Rough figures, taken from calculations and perturbed at random.

For the metastable charge-state transition level (-1/-2) referenced to the VBM for Al_Zr-Fᵢ in m-zirconium dioxide (remark: Al_Zr–F_i can rearrange into a lower defect), the approximate r2SCAN meta-GGA value is about 1.45 eV.
The approximate r2SCAN meta-GGA number for the metastable charge-state transition level (0/-1) referenced to the VBM of Hf on Si's site next to S on O's site in α-quartz SiO2 (P3221) is 6.5 eV.
Going by approximate HSE06 hybrid DFT, the metastable charge-state transition level (-1/-2) referenced to the VBM for V_O-V_O in zirconium orthosilicate (ZrSiO₄) (I4₁/amd) should be about 6.3 eV.
In this work, the metastable charge-state transition level (+1/0) referenced to the VBM for B_Al-S_N in aluminum nitride (AlN) at the approximate r2SCAN meta-GGA level is about 4.46 eV.
Checked the approximate HSE06 hybrid DFT metastable charge-state transition level (+1/0) referenced to the VBM for N_P-Te_P in gallium(III) phosphide (GaP) and got about 2.24 eV.
The approximate HSE06 hybrid DFT data give the metastable charge-state transition level (+5/+4) referenced to the VBM for C_O-Si_Al in α-aluminum oxide (R-3c) (remark: C_O–Si_Al(+5) has rearranged away from the named sites; C_O–Si_Al(+5) may not be converged; the host may rearrange around C_O–Si_Al(+5)) as 1.71 eV.
We consider La on Hf's site next to S on O's site in monoclinic HfO2 (P21/c) (remark: a level of La_Hf–S_O may be missing), for which the approximate HSE06 hybrid DFT metastable charge-state transition level (0/-1) referenced to the VBM is 1.46 eV.
The value we adopt for the approximate HSE06 hybrid DFT metastable charge-state transition level (+2/+1) referenced to the VBM of S_O-Zn_Ga in β-gallium(III) oxide is about 0.86 eV.
Result for Sc_Zr-Fᵢ in baddeleyite (zirconium dioxide) (remark: Sc_Zr–F_i can rearrange into a lower defect), approximate r2SCAN meta-GGA level, metastable charge-state transition level (-1/-2) referenced to the VBM: about 1.24 eV.
For reference, the approximate HSE06 hybrid DFT metastable charge-state transition level (+1/0) referenced to the VBM for As_Ge-Hᵢ in rutile germania is 2.70 eV.
